Estimates, from a fitted model

Per our discussion, selenium hexafluoride (SeF6) has an ML-estimated elastic constant C11 of 9.0 gigapascals.